Properties predicted by machine learning for materials that may not exist (not first-principles results).

Within ML-DFT-r2SCAN, monoclinic strontium zirconium nitride (Sr₅Zr₂N₆) (C2/c) is found to have a shear modulus G of 31.7 GPa.